Surrogate-model predictions

Al (111) coating on ScN (001) by ML-r2SCAN+rVV10 (remark: this method failed its lab check) -> work of separation 1.2 J/m²